Estimated by a model fitted to DFT

Formula, Functional, Remark, Result
Im-3m Mo(110) on Cmc21 Si2N2O(010), ML-estimated r2SCAN+rVV10, this method failed a lab check: work of separation, separation work 2.69 J/m²
tetragonal V5Si3(101)/tetragonal ZnSb2O6(101) interface, ML-estimated r2SCAN+rVV10, this method failed a lab check: work of separation, separation work 3.44 J/m²
Fm-3m Cu(110) on Fm-3m CoO(100), ML-estimated r2SCAN+rVV10, this method failed a lab check: work of separation, separation work 1.37 J/m²
cubic Ir(100)/cubic Co(100) interface, ML-estimated r2SCAN+rVV10, -, separation work 5.17 J/m²
cubic Al(100)/trigonal PtSe2(0001) interface, ML-estimated r2SCAN+rVV10, -, separation work 0.71 J/m²
tetragonal CaGeN2(001)/orthorhombic PdS2(001) interface, ML-estimated r2SCAN+rVV10, -, separation work 1.46 J/m²
cubic HfRu(110)/cubic CoAl(100) interface, ML-estimated r2SCAN+rVV10, -, separation work 5.19 J/m²
CuPd(110) on TiAl-ended Ti3AlN(001) (antiperovskite structure), ML-estimated r2SCAN+rVV10, "this method has passed no lab check, and failed one on pairs that react", ideal work of separation (W_sep) 3.81 J/m²